ML-r2SCAN+rVV10 gives amorphous Te$_{49}$Ge$_{42}$Sn$_9$ (remark: a learned potential made the glass) a Young's modulus of elasticity of 30.4 GPa.
ML-r2SCAN+rVV10 predicts that a CoRhS$_3$(11$\bar{2}$0) slab (R$\bar{3}$, #148) (from the bulk band edges) has an ionization potential of 5.89 eV.
ML-r2SCAN+rVV10 predicts that HfRu$_2$Se$_6$ (C2/m, #12) has a shear elastic modulus of 27.0 GPa.
an ML model of a learned potential gives amorphous Si$_{0.65}$Ta$_{0.26}$Al$_{0.09}$O$_x$N$_y$ (N/(N+O) = 0.18) a mass density of 3.81 g/cc.
ML-r2SCAN+rVV10 gives Ag$_7$La$_6$PdSi$_{10}$Sn$_2$ (P$\bar{1}$, #2) a shear elastic modulus of 47.9 GPa.
ML-DFT-r2SCAN predicts that a Ga$_8$O$_{14}$Si(010) slab (Pmc2$_1$, #26) has an ionization potential of 7.41 eV.
ML-r2SCAN with HSE06 band edges gives an As-on-S substitution in AlLiSSe (I2$_1$2$_1$2$_1$, #24) (remark: further charges may be stable) a (0/1−) thermodynamic transition level above the valence band edge of 2.03 eV.
ML-HSE06+SOC predicts that the In$_{0.125}$Al$_{0.1875}$Ga$_{0.6875}$As–In$_{0.4375}$Al$_{0.5625}$As$_{0.625}$P$_{0.375}$ heterointerface, pseudomorphic on In$_{0.625}$Al$_{0.375}$P(001) (remark: this method failed a lab check) has a band offset CBM(In$_{0.4375}$Al$_{0.5625}$As$_{0.625}$P$_{0.375}$) − CBM(In$_{0.125}$Al$_{0.1875}$Ga$_{0.6875}$As) of 0.33 eV.
ML-DFT-r2SCAN gives MgPdSn$_2$Sr (I$\bar{4}$m2, #119) an intraband plasma frequency of 4.44 eV.
ML-r2SCAN+U+rVV10 gives a tavorite iron fluorosulfate(012) slab (P$\bar{1}$, #2) an ionization potential of 8.68 eV.
ML-r2SCAN+rVV10 with HSE06 band edges gives 1L PtSe$_2$ on a PtTe electrode (remark: this method failed a lab check) a Schottky barrier to the conduction band of 0.84 eV.
ML-r2SCAN+rVV10 with HSE06 band edges predicts that 1L MoSi$_2$N$_4$ on a Ga(010) electrode (remark: this method failed a lab check) has a Schottky barrier to the conduction band of 0.79 eV.
ML-r2SCAN+rVV10 with HSE06 band edges predicts that I4/mmm TiAl3(101) on Pna21 MgSiN2(010) (remark: this method failed a lab check) has a Schottky barrier to the conduction band of 2.49 eV.
an ML model of a dielectric-dependent hybrid+SOC gives the β-In$_{0.5}$Al$_{0.5}$GaO$_3$–β-In$_{0.25}$Al$_{0.75}$GaO$_3$ heterointerface, pseudomorphic on β-Al$_{0.75}$In$_{0.5}$Ga$_{0.75}$O$_3$(010) (remark: this method failed a lab check) a band offset CBM(β-Al$_{0.75}$In$_{0.25}$GaO$_3$) − CBM(β-Al$_{0.5}$In$_{0.5}$GaO$_3$) of 0.56 eV.
ML-DFT-r2SCAN gives silver tantalate (AgTaO$_3$) (R$\bar{3}$, #148) a predicted band gap E$_g$ of 2.75 eV.
ML-r2SCAN+rVV10 with HSE06 band edges predicts that the Zn(0001)–baddeleyite-structured HfO$_2$(111) interface has a Schottky barrier to the conduction band of 1.50 eV.
ML-r2SCAN+rVV10 predicts that a Cl$_4$CuNa$_3$(110) slab (Pmn2$_1$, #31) has an ionization potential of 4.49 eV.
ML-r2SCAN+rVV10 predicts that amorphous Ge$_{47}$Te$_{45}$Ga$_8$ (remark: a learned potential made the glass) has a mass density of 5.45 g/cc.
ML-DFT-PBEsol gives H$_4$Os$_4$Y (I4$_1$/acd, #142) a B$_0$ of 236 GPa.
ML-r2SCAN+U+rVV10 predicts that CoSnF7 (R-3) has a shear elastic modulus of 32.7 GPa.
ML-HSE06+SOC gives the Sn$_{0.0625}$Ge$_{0.9375}$–In$_{0.6875}$Ga$_{0.3125}$As$_{0.6875}$Sb$_{0.3125}$ heterointerface, pseudomorphic on InAs(001) (remark: this method failed a lab check) a band offset VBM(Ge$_{0.9375}$Sn$_{0.0625}$) − VBM(In$_{0.6875}$Ga$_{0.3125}$As$_{0.6875}$Sb$_{0.3125}$) of 0.48 eV.
ML-r2SCAN+rVV10 gives CsI$_5$K$_2$Rb$_2$ (P4mm, #99) a predicted band gap E$_g$ of 4.19 eV.
ML-DFT-HSE06 gives Ba$_2$CaSe$_3$ (Immm, #71) a predicted band gap E$_g$ of 2.74 eV.
ML-DFT-r2SCAN predicts that Ta$_3$In deposited on a-Al$_2$O$_3$ (remark: a learned potential made the glass) has an unrelaxed work of separation of 1.16 J/m^2.
ML-r2SCAN+U gives O$_4$VZn$_2$ (R$\bar{3}$m, #166) (T/K = 300) a κ$_{lat}$ without phonon-isotope scattering of 5.8 W/m-K.
ML-r2SCAN+rVV10 predicts that Ni(111) on Ta2C(0001) (anti-CdI2 structure) (remark: this method failed a lab check) has a W$_{sep}$ of 5.60 J/m^2.
ML-DFT-r2SCAN gives the zinc–magnesium anti-site defect pair in Ba$_3$MgZn (Cmcm, #63) (charge: 0) a formation energy of a close antisite pair of -0.05 eV.
ML-DFT-r2SCAN predicts that V in W at 450 K has a grain boundary segregation free energy of -0.21 eV.
ML-r2SCAN+D3 predicts that amorphous S$_{63}$As$_{21}$Si$_{16}$ (remark: a learned potential made the glass) has an energy of formation of -0.34 eV per atom.
ML-DFT-PBEsol gives Ni3Pt (Pmmm) an intrinsic resistivity at 300 K of 3.50 μΩ·cm.
ML-r2SCAN+U gives BaLaFeNbO6 (I-4) a predicted band gap E$_g$ of 1.89 eV.
ML-DFT-r2SCAN gives LaDyB8Ru7 (P42/m) an intraband plasma frequency of 2.02 eV.